Estimates, from a fitted model

Likewise, Pb(SnO$_2$)$_2$ possesses an ML-estimated fundamental band gap of 2.2 electron volts.
Likewise, the magnesium iron oxide Mg$_{0.07}$Fe$_{1.93}$O$_3$ possesses an ML-estimated bulk modulus B of 195 GPa.
Likewise, the yttrium copper selenide YCuSe$_2$ possesses an ML-estimated thermal conductivity of 1.01 W/m·K.
Likewise, B$_2$Te$_2$S possesses an ML-estimated work function Φ of 5.4 electronvolts.
Likewise, the sodium cadmium fluoride NaCdF$_3$ possesses an ML-estimated elastic constant c12 of 36.6 GPa.
Likewise, Li5B2H11 possesses an ML-estimated coefficient of linear thermal expansion of 27.5 10⁻⁶/K.
Likewise, caesium selenide (Cs$_2$Se) possesses an ML-estimated fundamental band gap of 3.3 electron volts.
Likewise, orthorhombic GdAuSn$_2$ intermetallic [Cmcm] possesses an ML-estimated volume per atom of 23 Å^3.